Learned estimates of DFT results for materials that may not exist (not simulated directly).

With ML-r2SCAN, we obtain for the neutral v(O) defect in monoclinic Ba1 O8 Pu1 V2 (No. 12) (O-rich) a ΔE_f of 4.07 eV.